Formula  Symmetry  Theory  Remark  Predicted bandgap [eV]
Br₁₉Ca₇K₃Mg  Cm, #8  ML-hybrid DFT (HSE06)  -  5.6
As₃Ga₃S₁₂Sc₂  Cc, #9  ML-hybrid DFT (HSE06)  -  2.7
BiSb₂Y  P2₁2₁2₁, #19  ML-hybrid DFT (HSE06)  -  0.0
GePbRb₂S₄  I4̄2m, #121  ML-HSE06 with spin-orbit coupling  -  2.9
AuCs₄H₂I  P2/m, #10  ML-hybrid DFT (HSE06)  -  3.0
SrAc2S4  P213  ML-hybrid DFT (HSE06)  -  3.5
F₁₅H₂Mo₂NRb₄Te  P1, #1  ML-QSGW  -  7.3
KCl  Fm-3m  ML-hybrid DFT (HSE06)  -  6.6
PPrS₄  I4₁/acd, #142  ML-hybrid DFT (HSE06)  4f levels left out  3.4
K₈Se₁₆TaTb₃VY₃  R3m, #160  ML-hybrid DFT (HSE06)  4f levels left out  1.0
Ca2AgBiS4  Fmm2  ML-HSE06+D3  -  1.2
C₆FHf₄NO₂  P1̄, #2  ML-hybrid DFT (HSE06)  -  1.0